# Surrogate-model predictions

ML-r²SCAN with HSE06's shift run on non-crystalline La0.4Si0.4Ge0.2Ox (remark: a learned potential made the glass; this method failed a lab check) finished: estimated Tauc bandgap E_g = 5.98 eV
ML-r²SCAN run on Cd solute in Cu at 400 K finished: Gibbs energy of GB segregation = -0.52 eV
ML-r²SCAN run on Sn3Cu2 (space group P4/mbm), Cu and Sn on each other's sites, charge: 0 finished: defect formation energy E_form of a closely spaced antisite pair = 1.04 eV
ML-r²SCAN+rVV10 with HSE06 band edges run on bct In (101) deposited on monoclinic La2SiO5 (010) (remark: this method failed a lab check) finished: n-type Schottky barrier = 2.33 eV
ML-r²SCAN run on Y2Co2Zn (space group Immm), (101) surface finished: workfunction = 3.06 eV
ML-r²SCAN with hybrid band edges run on amorphous Zr0.7Sn0.3O1.71N0.19 in contact with Ge7Sn (remark: a learned potential made the glass; this method failed a lab check) finished: conduction-band offset ΔE_c (Zr0.7Sn0.3O1.71N0.19 minus Ge7Sn) = 1.78 eV
an ML model of a learned potential run on non-crystalline Ge0.53Se0.23Te0.19Si0.05 finished: dens. = 4.80 g/cm³
ML-r²SCAN run on TiIr8In2 (space group C2/m) finished: estimated energy gap = 0.00 eV
ML-r²SCAN+rVV10 run on Ba6SeS5 (space group C2/m) finished: elastic shear modulus = 26.6 GPa
ML-r²SCAN run on Pd6AgV (space group P4/mmm) finished: E_form = -0.17 eV per atom
ML-r²SCAN+rVV10 run on NbON (space group P21/m) finished: estimated energy gap = 1.80 eV
ML-r²SCAN with HSE06 band edges run on AuGa on AlGaN2(0001) (remark: this method failed a lab check) finished: n-type Schottky barrier = 1.74 eV
ML-r²SCAN run on Bi2C3 (space group P-3), (10-10)-oriented surface finished: fluorine adsorption energy calculated with the r²SCAN functional = -0.69 eV
ML-r²SCAN run on non-crystalline aluminum silicon germanium oxynitride (Al0.4Si0.4Ge0.2O1.075N0.483) (remark: a learned potential made the glass) finished: static k value = 7.8
ML-r²SCAN with hybrid band edges run on amorphous P2Ti2O9 in contact with GaN (remark: a learned potential made the glass; this method failed a lab check) finished: conduction-band offset ΔE_c (P2Ti2O9 minus GaN) = 1.51 eV
ML-r²SCAN with HSE06 band edges run on GaN (000-1) contacted by Tb (remark: this method failed a lab check; 4f levels left out) finished: n-type Schottky barrier = 0.38 eV